O-site N (N_{O}) in GaO (P6₃/mmc, no. 194) was studied in ML-HSE06 hybrid DFT (remark: further charges may be stable), where its acceptor ionization energy (0/-) equals 0.90 eV.